## amorphous Ti0.6Sm0.4O1.31N0.33 on AlGaAs2
ML-r2SCAN with hybrid band edges results
remark: a learned potential made the glass; this method failed a lab check; 4f levels left out
conduction band offset (Ti0.6Sm0.4O1.31N0.33 relative to AlGaAs2): 0.23 eV

## a-Lu0.7Si0.3O1.41N0.16/Ge interface
ML-r2SCAN with hybrid band edges results
remark: a learned potential made the glass; this method failed a lab check
conduction band offset (Lu0.7Si0.3O1.41N0.16 relative to Ge): 2.91 eV

## a-Nb0.7Zr0.3O2.35/GaN interface
ML-r2SCAN with hybrid band edges results
remark: a learned potential made the glass; this method failed a lab check
conduction band offset (Nb0.7Zr0.3O2.35 relative to GaN): 0.88 eV

## a-PrNdO3/4H-SiC interface
ML-r2SCAN with hybrid band edges results
remark: a learned potential made the glass; this method failed a lab check; 4f levels left out
conduction band offset (PrNdO3 relative to 4H-SiC): -0.21 eV

## a-B0.8Ga0.2O1.5/WSe2 monolayer interface
ML-r2SCAN with hybrid band edges results
remark: a learned potential made the glass; this method failed a lab check
conduction band offset (B0.8Ga0.2O1.5 relative to WSe2): 1.65 eV

## a-ZrSi1.45Ta0.36/4H-SiC interface
ML-r2SCAN with hybrid band edges results
remark: a learned potential made the glass; this method failed a lab check
conduction band offset (Zr1Si1.45Ta0.36 relative to 4H-SiC): 0.12 eV

## amorphous Tm0.9La0.1O1.5 on 4H-SiC
ML-r2SCAN with hybrid band edges results
remark: a learned potential made the glass; this method failed a lab check; 4f levels left out
conduction band offset (Tm0.9La0.1O1.5 relative to 4H-SiC): -0.02 eV

## a-Ta0.9B0.1O2.4/SiGe interface
ML-r2SCAN with hybrid band edges results
remark: a learned potential made the glass; this method failed a lab check
conduction band offset (Ta0.9B0.1O2.4 relative to SiGe): 0.95 eV

## amorphous Ca2Ga2O5 on GaN
ML-r2SCAN with hybrid band edges results
remark: a learned potential made the glass; this method failed a lab check
conduction band offset (Ca2Ga2O5 relative to GaN): 0.88 eV

## a-Ba0.7Ta0.3O1.45/4H-SiC interface
ML-r2SCAN with hybrid band edges results
remark: a learned potential made the glass; this method failed a lab check
conduction band offset (Ba0.7Ta0.3O1.45 relative to 4H-SiC): 0.01 eV

## amorphous B0.8Hf0.2O1.37P0.15 on GaSb
ML-r2SCAN with hybrid band edges results
remark: a learned potential made the glass; this method failed a lab check
conduction band offset (B0.8Hf0.2O1.37P0.15 relative to GaSb): 3.61 eV

## a-P0.7La0.3Se2.2/MoSe2 monolayer interface
ML-r2SCAN with hybrid band edges results
remark: a learned potential made the glass; this method failed a lab check
conduction band offset (P0.7La0.3Se2.2 relative to MoSe2): 1.04 eV

## a-Al0.9Ta0.1O1.16N0.29/MoTe2 monolayer interface
ML-r2SCAN with hybrid band edges results
remark: a learned potential made the glass; this method failed a lab check
conduction band offset (Al0.9Ta0.1O1.16N0.29 relative to MoTe2): 1.37 eV

## a-AlInO3/4H-SiC interface
ML-r2SCAN with hybrid band edges results
remark: a learned potential made the glass; this method failed a lab check
conduction band offset (AlInO3 relative to 4H-SiC): -1.37 eV

## a-As0.8Sc0.2O2.3/InP interface
ML-r2SCAN with hybrid band edges results
remark: a learned potential made the glass; this method failed a lab check
conduction band offset (As0.8Sc0.2O2.3 relative to InP): 2.07 eV

## a-La0.7Nb0.3O1.8/Si interface
ML-r2SCAN with hybrid band edges results
remark: a learned potential made the glass; this method failed a lab check
conduction band offset (La0.7Nb0.3O1.8 relative to Si): 1.50 eV

## a-Er0.7Zn0.3O1.35/4H-SiC interface
ML-r2SCAN with hybrid band edges results
remark: a learned potential made the glass; this method failed a lab check; 4f levels left out
conduction band offset (Er0.7Zn0.3O1.35 relative to 4H-SiC): -0.54 eV

## a-Ta0.9Sr0.1O2.35/GaN interface
ML-r2SCAN with hybrid band edges results
remark: a learned potential made the glass; this method failed a lab check
conduction band offset (Ta0.9Sr0.1O2.35 relative to GaN): 1.39 eV

## amorphous Al1O1.29N0.14 on AlGaAs2
ML-r2SCAN with hybrid band edges results
remark: a learned potential made the glass; this method failed a lab check
conduction band offset (Al1O1.29N0.14 relative to AlGaAs2): 1.23 eV

## a-Al0.7Ti0.3O1.2N0.3/Ge interface
ML-r2SCAN with hybrid band edges results
remark: a learned potential made the glass; this method failed a lab check
conduction band offset (Al0.7Ti0.3O1.2N0.3 relative to Ge): 1.62 eV

## a-DyO0.91N0.39/Si interface
ML-r2SCAN with hybrid band edges results
remark: a learned potential made the glass; this method failed a lab check; 4f levels left out
conduction band offset (Dy1O0.91N0.39 relative to Si): 0.99 eV

## a-Er0.7Ti0.3O1.41N0.16/4H-SiC interface
ML-r2SCAN with hybrid band edges results
remark: a learned potential made the glass; this method failed a lab check; 4f levels left out
conduction band offset (Er0.7Ti0.3O1.41N0.16 relative to 4H-SiC): -0.10 eV

## a-Si0.7Zr0.3O2/SiGe interface
ML-r2SCAN with hybrid band edges, after melting in r2SCAN results
remark: this method failed a lab check
conduction band offset (Si0.7Zr0.3O2 relative to SiGe): 2.83 eV

## a-La0.7B0.3O1.5/GaN interface
ML-r2SCAN with hybrid band edges results
remark: a learned potential made the glass; this method failed a lab check
conduction band offset (La0.7B0.3O1.5 relative to GaN): 2.17 eV